Estimates for ideal, clean interfaces

Q: What does ML-predicted r²SCAN+rVV10 give for tetragonal TaO2(100) grown on rhombohedral Al4C3(0001) (remark: this method failed a lab check: work of separation)?
A: The W_sep is 1.07 J m⁻².

Q: What does ML-predicted r²SCAN+rVV10 give for hexagonal V2AlC(0001) grown on rhombohedral RbTbSe2(11-20) (remark: this method failed a lab check: work of separation)?
A: The W_sep is 1.83 J m⁻².

Q: What does ML-predicted r²SCAN+rVV10 give for Pm-3m Ba3SnO(100) on Pm-3m TaIr3(100)?
A: The W_sep is 2.79 J m⁻².

Q: What does ML-predicted r²SCAN+rVV10 give for rhombohedral KHoS2(0001) grown on trigonal La2O3(0001)?
A: The W_sep is 0.28 J m⁻².

Q: What does ML-predicted r²SCAN+rVV10 give for I4/mmm TiAl3(001) on I4/mmm BaO2(001) (remark: this method failed a lab check: work of separation)?
A: The W_sep is 4.58 J m⁻².

Task: estimate the ML-predicted r²SCAN+rVV10 result for cubic Fe(100) grown on fluorite-type HgF2(110) (remark: this method failed a lab check: work of separation).
Answer: W_sep 2.94 J m⁻²

Task: estimate the ML-predicted r²SCAN+rVV10 result for I-42d CuGaSe2(110) on Pm-3m TlBr(110).
Answer: W_sep 0.45 J m⁻²

Task: estimate the ML-predicted r²SCAN+rVV10 result for fcc Al(110) grown on cubic LaSe(100).
Answer: W_sep 1.07 J m⁻²